Approximate values from a learned model for known or invented materials (not first-principles results).

MgWO4 (C2/m) / ML-r2SCAN0 / electronic permittivity: 2.83